Output of a DFT surrogate for real and hypothetical materials

The (01$\bar{1}$1) surface of Zr$_4$Ir$_8$CN$_3$ [P3, #143] was studied in ML-DFT (r2SCAN), where its surface energy equals 2.16 J/m².

Within ML-DFT (r2SCAN), the (100) surface of Cs$_2$BaCaH$_6$ [P2$_1$/c, #14] is found to have a surface energy of 0.27 J/m².

Within ML-r2SCAN+rVV10, the (10$\bar{1}$0) surface of Pb$_2$S$_2$ [P$\bar{6}$2m, #189] is found to have a surface energy of 0.39 J/m².

The (010) surface of SrAl$_2$ON$_2$ [Cmc2$_1$, #36] was studied in ML-DFT (r2SCAN), where its surface energy equals 1.43 J/m².

Within ML-DFT (r2SCAN), the (102) surface of CaBe2Ge2-type NdIr$_2$Si$_2$ is found to have a surface energy of 1.81 J/m².

The (001) surface of Pb7Sn8NbTe16 [Cm] was studied in ML-DFT (r2SCAN), where its surface energy equals 0.21 J/m².

Within ML-DFT (r2SCAN), the (110) surface of Zn$_3$GeF$_8$ [Cm, #8] is found to have a surface energy of 0.33 J/m².

The (21-30) surface of Sc5Sb3 [P63/mcm] was studied in ML-DFT (r2SCAN), where its surface energy equals 1.02 J/m².